Machine-learning estimates, not calculations

formula  case  theory  pair binding energy (Al_Hf(-1) + Re_Hf(-1) → Al_Hf–Re_Hf(-2)) [eV]
monoclinic HfO2  nearest-neighbour pair of the Re_Hf substitutional defect and substitutional Al on the Hf site  estimated HSE06  -0.05